## HgZnTe2 (R3m)
ML-HSE results
high-frequency dielectric constant: 9

## Na2La2As2Se5 (C2/m)
ML-HSE results
high-frequency dielectric constant: 7.1

## Ta2Te2O11 (R-3m)
ML-HSE results
high-frequency dielectric constant: 4.1

## CuNiCoFeO4 (P2/c)
ML-HSE results
high-frequency dielectric constant: 5.9

## Ba2YNbO6 (Fm-3m)
ML-HSE results
high-frequency dielectric constant: 4.2

## InSiPS (Pmn21)
ML-HSE results
high-frequency dielectric constant: 8

## ordered Cs0.2K0.8In0.2Al0.8GeO4 (P-4)
ML-HSE results
high-frequency dielectric constant: 2.5

## Bi12TiO20 (I23)
ML-r²SCANh results
high-frequency dielectric constant: 5.4